Estimates, from a fitted model

compound | ML-estimated band gap [electronvolts]
BaGa2SiSe6, 2.8
Cu0.375Ag0.125GePb1.75S4, 1.6
Gd1.08Sc0.92Se3 (Cmcm), 1.2
Ga0.1In0.9N (P63mc), 1.1
Tl3In2Sb5Se9S3, 1.3
NaNb2PO10, 3.3
Al0.64In0.13Ga0.2254B0.0046N, 4.2
Au0.96Al0.04Cl2, 1.7